Estimates for ideal, clean interfaces

surrogate r²SCAN+rVV10 predicts that TiAl3(112) deposited on AlN(10-10) (remark: this method failed a lab check: work of separation) has a work of separation of 2.3 J/m².
surrogate r²SCAN+rVV10 predicts that Na(100) deposited on CuAl2(211) has a work of separation of 1.1 J/m².
surrogate r²SCAN+rVV10 predicts that Fm-3m Au(110) on R-3c Ni3C(01-12) has a work of separation of 3.2 J/m².
surrogate r²SCAN+rVV10 predicts that Fm-3m Al(100) on Fm-3m Co2MnSi(111) has a work of separation of 4.3 J/m².